Surrogate-model predictions

formula; theory; remark; ideal work of separation [J/m^2]
Cr3C2 (001) deposited on SnF3 (100); estimated r²SCAN+rVV10; this method failed a lab check: work of separation; 1.11
Pm-3m TmTl(110) on Pbam Ti9Se2(010); estimated r²SCAN+rVV10; -; 2.05
hexagonal NbN (10-10) deposited on BaZrO3 (100); estimated r²SCAN+rVV10; this method failed a lab check: work of separation; 1.78
TaN (11-20) (P-62m) deposited on MgF2 (100); estimated r²SCAN+rVV10; this method failed a lab check: work of separation; 1.27
NbAs (001) deposited on RbYS2 (0001); estimated r²SCAN+rVV10; this method failed a lab check: work of separation; 0.25
Ti2GaC (0001) deposited on ScGe (111); estimated r²SCAN+rVV10; -; 3.35
I4/mcm CoSn2(100) on P63/mmc LiO(0001); estimated r²SCAN+rVV10; this method failed a lab check: work of separation; 0.84
Na (100) deposited on K2MgH4 (001); estimated r²SCAN+rVV10; this method failed a lab check: work of separation; 0.27
SrSn (010) deposited on Pd (100); estimated r²SCAN+rVV10; -; 2.36
ThCu2P2 (0001) deposited on hexagonal MoTe2 (0001); estimated r²SCAN+rVV10; -; 0.51
Cu15Si4 (110) deposited on ScAuSn (110); estimated r²SCAN+rVV10; this method failed a lab check: work of separation; 2.87
Au (100) deposited on Cs2HgO2 (001); estimated r²SCAN+rVV10; this method failed a lab check: work of separation; 0.43
TbHg (110) deposited on ScNbO4 (010); estimated r²SCAN+rVV10; this method failed a lab check: work of separation; 1.58
P63/mmc VP(10-10) on Fd-3m Ge(100); estimated r²SCAN+rVV10; this method failed a lab check: work of separation; 1.76
zabuyelite-type Li2CO3 (001)/Ni (111) interface; estimated r²SCAN+rVV10; this method failed a lab check: a work of adhesion's change between two substrates; 0.5
Pd7Se2 (100) deposited on Ti (0001); estimated r²SCAN+rVV10; -; 4.41
AuZn (100) deposited on ScPt3 (110); estimated r²SCAN+rVV10; -; 3.97
NiB (010) deposited on Ba3P4 (110); estimated r²SCAN+rVV10; this method failed a lab check: work of separation; 1.23
Fm-3m Ag(111) on Pnma P2O5(100); estimated r²SCAN+rVV10; this method failed a lab check: work of separation; 0.22
Al3Sc(111) on ReB2(10−10) (rhenium diboride structure); estimated r²SCAN+rVV10; this method has passed no lab check, and failed one on pairs that react; 4.26
TaRu (101) deposited on PaIr3 (111); estimated r²SCAN+rVV10; -; 4.67
V3B2 (100) deposited on Be (0001); estimated r²SCAN+rVV10; -; 4.47
Ru (10-10) deposited on BeTe (110); estimated r²SCAN+rVV10; this method failed a lab check: work of separation; 2.04
Pm-3n W(100) on Fdd2 Ag2O3(010); estimated r²SCAN+rVV10; this method failed a lab check: work of separation; 8.21
AuSn (10-10) deposited on Mo (100); estimated r²SCAN+rVV10; -; 3.22
wolframite-type InTaO4 (−111)/V (110) interface; estimated r²SCAN+rVV10; this method failed a lab check: a work of adhesion's change between two substrates; 3.05
Ti3SiC2 (0001) deposited on La10Si8O3 (10-10); estimated r²SCAN+rVV10; -; 2.72
HfTe5 (010) deposited on CaZn2P2 (0001); estimated r²SCAN+rVV10; this method failed a lab check: work of separation; 0.3
MoP (0001) deposited on YB2 (10-10); estimated r²SCAN+rVV10; -; 6.55
R-3m B13C2(0001) on P-3m1 MgO2H2(0001); estimated r²SCAN+rVV10; this method failed a lab check: work of separation; 0.4
Pm-3m NdCd(110) on Fm-3m CoSi2(111); estimated r²SCAN+rVV10; -; 2.75
P63/mcm Ti5Si3(0001) on Fd-3m ZrW2(100); estimated r²SCAN+rVV10; -; 4.7